tetragonal intermetallic Ba2Ag4Ga3Ir (P-4m2) by ML-DFT-r2SCAN → average volume per atom 23 Å³/atom
orthorhombic francium lithium fluoride (Fr2LiF4) (Cmce) by ML-DFT-r2SCAN → average volume per atom 20 Å³/atom
cubic titanium palladium nitride (Ti3PdN) (Pm-3m) by ML-DFT-r2SCAN → average volume per atom 14 Å³/atom
orthorhombic rubidium silver niobium sulfide (Rb3AgNbS4) (C2221) by ML-DFT-HSE06 → average volume per atom 32 Å³/atom